Neural-network predictions for known or invented materials (not first-principles results).

With ML-r²SCAN, we obtain for CaZr(SO₄)₃ [R3c, rhombohedral] a rate of change of the band gap with pressure of 59 meV/GPa.